* amorphous La69Nb31 oxide: ML-DFT (r2SCAN) (remark: a learned potential made the glass) static dielectric constant 24.3
* glassy zirconium lanthanum hafnium oxide (Zr0.51La0.28Hf0.21O1.86): ML-DFT (r2SCAN) (remark: a learned potential made the glass) static dielectric constant 23.4
* glassy silicon lanthanum oxide (Si0.59La0.41O1.795): ML-DFT (r2SCAN) (remark: a learned potential made the glass) static dielectric constant 11.9
* amorphous Mg22Si49Te29: ML-DFT (r2SCAN) (remark: a learned potential made the glass) static dielectric constant 14.1
* glassy Te-Si-Se (43 at.% Si and 10 at.% Se, balance Te): ML-DFT (r2SCAN) (remark: a learned potential made the glass) static dielectric constant 9.9
* glassy La-Si-O (cation ratio La:Si = 86:14): ML-DFT (r2SCAN) (remark: a learned potential made the glass) static dielectric constant 23.7
* glassy Te-Ge-Al-Si (28 at.% Ge, 8 at.% Al and 7 at.% Si, balance Te): ML-DFT (r2SCAN) (remark: a learned potential made the glass) static dielectric constant 20.0
* amorphous Sb45Se28S27: ML-DFT (r2SCAN) (remark: a learned potential made the glass) static dielectric constant 26.0
* amorphous Ti61Ge17Te14La8 oxide: ML-DFT (r2SCAN) (remark: a learned potential made the glass) static dielectric constant 22.1
* amorphous Si51P49 oxynitride with 35% N: ML-DFT (r2SCAN) (remark: a learned potential made the glass) static dielectric constant 5.46
* glassy Si23.9Al12.9O55.7N7.6: ML-DFT (r2SCAN) (remark: a learned potential made the glass) static dielectric constant 5.62
* amorphous W54Al26Zr20 oxide: ML-DFT (r2SCAN) (remark: a learned potential made the glass) static dielectric constant 10.0
* glassy Hf30.9La5.9Zr2.3O32.3N28.6: ML-DFT (r2SCAN) (remark: a learned potential made the glass) static dielectric constant 25.1
* glassy tin indium silicon oxide (Sn0.65In0.26Si0.09O1.87): ML-DFT (r2SCAN) (remark: a learned potential made the glass) static dielectric constant 14.1
* amorphous Ge21S70Te9: ML-DFT (r2SCAN) (remark: a learned potential made the glass) static dielectric constant 6.75
* glassy silicon titanium calcium oxide (Si0.42Ti0.31Ca0.27O1.73): ML-DFT (r2SCAN) (remark: a learned potential made the glass) static dielectric constant 11.0
* amorphous Pb59Al41 oxide: ML-DFT (r2SCAN) (remark: a learned potential made the glass) static dielectric constant 15.7
* glassy bismuth zinc silicon oxide (Bi0.44Zn0.35Si0.21O1.43): ML-DFT (r2SCAN) (remark: a learned potential made the glass) static dielectric constant 17.2
* glassy B30.4Si7.5Y6.2O28.6N27.4: ML-DFT (r2SCAN) (remark: a learned potential made the glass) static dielectric constant 7.19
* glassy Al-Nb-O (cation ratio Al:Nb = 85:15): ML-DFT (r2SCAN) (remark: a learned potential made the glass) static dielectric constant 10.7
* glassy Se-Ba-Ge (32 at.% Ba and 11 at.% Ge, balance Se): ML-DFT (r2SCAN) (remark: a learned potential made the glass) static dielectric constant 15.1
* glassy Te-Ba-Ge (32 at.% Ba and 14 at.% Ge, balance Te): ML-DFT (r2SCAN) (remark: a learned potential made the glass) static dielectric constant 19.7
* glassy Ge-As (32 at.% As, balance Ge): ML-DFT (r2SCAN) (remark: a learned potential made the glass) static dielectric constant 22.2
* glassy tantalum silicon aluminum oxide (Ta0.71Si0.22Al0.07O2.32): ML-DFT (r2SCAN) (remark: a learned potential made the glass) static dielectric constant 12.6
* glassy boron zinc aluminum oxide (B0.47Zn0.45Al0.08O1.275): ML-DFT (r2SCAN) (remark: a learned potential made the glass) static dielectric constant 8.0
* amorphous Y61Al22Hf17 oxide: ML-DFT (r2SCAN) (remark: a learned potential made the glass) static dielectric constant 16.9
* glassy zinc zirconium oxide (Zn0.56Zr0.44O1.44): ML-DFT (r2SCAN) (remark: a learned potential made the glass) static dielectric constant 19.0
* amorphous Ta88Nb7Ba5 oxide: ML-DFT (r2SCAN) (remark: a learned potential made the glass) static dielectric constant 19.5
* glassy Si-B-Zr-O (cation ratio Si:B:Zr = 76:14:10): ML-DFT (r2SCAN) (remark: a learned potential made the glass) static dielectric constant 4.47
* glassy Si-Ge-Te (33 at.% Ge and 26 at.% Te, balance Si): ML-DFT (r2SCAN) (remark: a learned potential made the glass) static dielectric constant 18.4
* glassy Zr-La-O (cation ratio Zr:La = 86:14): ML-DFT (r2SCAN) (remark: a learned potential made the glass) static dielectric constant 24.3
* glassy gallium silicon zinc indium oxide (Ga0.5Si0.28Zn0.19In0.03O1.545): ML-DFT (r2SCAN) (remark: a learned potential made the glass) static dielectric constant 9.1